# Surrogate-model predictions for known or invented materials

Within ML-r2SCAN+rVV10, a bilayer of ScHCl (remark: this method failed a lab check) is found to have a work of separation of 0.232 J/m².
Within ML-r2SCAN+rVV10, a bilayer of Zn2Y2Se5 (remark: this method failed a lab check) is found to have a work of separation of 0.310 J/m².
Within ML-r2SCAN+rVV10, a bilayer of PtI2 (remark: this method failed a lab check) is found to have a work of separation of 0.313 J/m².
a bilayer of MoO2Cl2 was studied in ML-r2SCAN+rVV10 (remark: this method failed a lab check), where its work of separation equals 0.199 J/m².
Within ML-r2SCAN+rVV10, bilayer NaTaCl6 (remark: this method failed a lab check) is found to have a work of separation of 0.217 J/m².
a bilayer of Sr2PdO2Br2 was studied in ML-r2SCAN+rVV10 (remark: this method failed a lab check), where its work of separation equals 0.305 J/m².
Within ML-r2SCAN+rVV10, a bilayer of V2NiSe4 (remark: this method failed a lab check) is found to have a work of separation of 0.375 J/m².
a bilayer of Zn2In2S5 was studied in ML-r2SCAN+rVV10 (remark: this method failed a lab check), where its work of separation equals 0.521 J/m².
a bilayer of PdPS was studied in ML-r2SCAN+rVV10 (remark: this method failed a lab check), where its work of separation equals 0.440 J/m².
a bilayer of AgCN2H3 was studied in ML-r2SCAN+rVV10 (remark: this method failed a lab check), where its work of separation equals 0.357 J/m².
Within ML-r2SCAN+rVV10, a bilayer of AgAlAs2Se6 (remark: this method failed a lab check) is found to have a work of separation of 0.271 J/m².
Within ML-r2SCAN+rVV10, a bilayer of PdS2 (remark: this method failed a lab check) is found to have a work of separation of 0.400 J/m².
a bilayer of ScS3 was studied in ML-r2SCAN+rVV10 (remark: this method failed a lab check), where its work of separation equals 0.339 J/m².
a bilayer of CrGeTe3 was studied in ML-r2SCAN+rVV10 (remark: this method failed a lab check), where its work of separation equals 0.286 J/m².
Within ML-r2SCAN+rVV10, a bilayer of Sc2Se2S (remark: this method failed a lab check) is found to have a work of separation of 0.290 J/m².
Within ML-r2SCAN+rVV10, a bilayer of NbTe2I2 (remark: this method failed a lab check) is found to have a work of separation of 0.238 J/m².
Within ML-r2SCAN+rVV10, a bilayer of GaSiS3 (remark: this method failed a lab check) is found to have a work of separation of 0.248 J/m².
Within ML-r2SCAN+rVV10, a bilayer of VBr2 (remark: this method failed a lab check) is found to have a work of separation of 0.205 J/m².
Within ML-r2SCAN+rVV10, a bilayer of YAgP2Se6 (remark: this method failed a lab check) is found to have a work of separation of 0.249 J/m².
a bilayer of BiSe2 was studied in ML-r2SCAN+rVV10 (remark: this method failed a lab check), where its work of separation equals 0.338 J/m².
bilayer YOF was studied in ML-r2SCAN+rVV10 (remark: this method failed a lab check), where its work of separation equals 0.402 J/m².
a bilayer of GaGeTe was studied in ML-r2SCAN+rVV10 (remark: this method failed a lab check), where its work of separation equals 0.251 J/m².
a bilayer of CdI2O6 was studied in ML-r2SCAN+rVV10 (remark: this method failed a lab check), where its work of separation equals 0.789 J/m².
Within ML-r2SCAN+rVV10, bilayer Bi (remark: this method failed a lab check) is found to have a work of separation of 0.374 J/m².